Output of a DFT surrogate for real and hypothetical materials (not simulated directly)

amorphous (Ta₂O₅)₀.₅₁(Bi₂O₃)₀.₄₉ by ML-r2SCAN (remark: a learned potential made the glass) => static dielectric constant ε_0 25.4
amorphous (HfO₂)₀.₆₇₁(La₂O₃)₀.₁₅₈(Al₂O₃)₀.₁₀₈(ZrO₂)₀.₀₆₃ by ML-r2SCAN (remark: a learned potential made the glass) => static dielectric constant ε_0 19.4
amorphous (Ta₂O₅)₀.₂₄₂(ZrO₂)₀.₄₃₅(HfO₂)₀.₃₂₃ by ML-r2SCAN (remark: a learned potential made the glass) => static dielectric constant ε_0 20.4
amorphous (SnO₂)₀.₆₇₉(Al₂O₃)₀.₁₅₄(In₂O₃)₀.₀₈(ZnO)₀.₀₈₆ by ML-r2SCAN (remark: a learned potential made the glass) => static dielectric constant ε_0 13.5
amorphous Al₀.₄₄B₀.₃₃Si₀.₂₃O₁.₀₈N₀.₃₆ by ML-r2SCAN (remark: a learned potential made the glass) => static dielectric constant ε_0 6.52
amorphous Si40Al32B28 oxide by ML-r2SCAN (remark: a learned potential made the glass) => static dielectric constant ε_0 4.64
amorphous HfO₂–La₂O₃ (98 mol% HfO₂, 2 mol% La₂O₃) by ML-r2SCAN (remark: a learned potential made the glass) => static dielectric constant ε_0 19.5
amorphous (Nb₂O₅)₀.₄₄₄(La₂O₃)₀.₁₆₉(SiO₂)₀.₂₂₆(TiO₂)₀.₁₆₁ by ML-r2SCAN (remark: a learned potential made the glass) => static dielectric constant ε_0 20.1
amorphous Sn62Hf38 oxide by ML-r2SCAN (remark: a learned potential made the glass) => static dielectric constant ε_0 15.9
amorphous Ge10As2S88 by ML-r2SCAN (remark: a learned potential made the glass) => static dielectric constant ε_0 5.02
amorphous Ta48B20Nb18Al14 oxynitride with 14% N by ML-r2SCAN (remark: a learned potential made the glass) => static dielectric constant ε_0 15.7
amorphous Sr56Co44 oxide by ML-r2SCAN (remark: a learned potential made the glass) => static dielectric constant ε_0 12.9
amorphous (SiO₂)₀.₇₄₂(B₂O₃)₀.₂₅₈ by ML-r2SCAN (remark: a learned potential made the glass) => static dielectric constant ε_0 3.64
amorphous Zr47Ni31Ca22 oxide by ML-r2SCAN (remark: a learned potential made the glass) => static dielectric constant ε_0 18.5
amorphous Sb63Si24Al13 oxide by ML-r2SCAN (remark: a learned potential made the glass) => static dielectric constant ε_0 10.5
amorphous Ta75Nb25 oxide by ML-r2SCAN (remark: a learned potential made the glass) => static dielectric constant ε_0 20.5
amorphous Ge47Te36Se6S11 by ML-r2SCAN (remark: a learned potential made the glass) => static dielectric constant ε_0 27.2
amorphous (SiO₂)₀.₆₅₆(ZrO₂)₀.₃₁₈(P₂O₅)₀.₀₂₆ by ML-r2SCAN (remark: a learned potential made the glass) => static dielectric constant ε_0 6.95
amorphous (SiO₂)₀.₅₅₈(HfO₂)₀.₃₈₉(Al₂O₃)₀.₀₅₃ by ML-r2SCAN (remark: a learned potential made the glass) => static dielectric constant ε_0 7.9
amorphous In₁₁As₇₀S₁₉ (at.%) by ML-r2SCAN (remark: a learned potential made the glass) => static dielectric constant ε_0 17.5
amorphous As₇Te₈₉S₄ (at.%) by ML-r2SCAN (remark: a learned potential made the glass) => static dielectric constant ε_0 36.6
amorphous Ge₀.₈₂Mg₀.₁₈O₁.₂₆N₀.₃₈ by ML-r2SCAN (remark: a learned potential made the glass) => static dielectric constant ε_0 9.1
amorphous Si₀.₅₃Zr₀.₂₈B₀.₁₂Ca₀.₀₇O₁.₂₂N₀.₄₃ by ML-r2SCAN (remark: a learned potential made the glass) => static dielectric constant ε_0 9.8
amorphous Hf57B27Zr16 oxide by ML-r2SCAN (remark: a learned potential made the glass) => static dielectric constant ε_0 15.8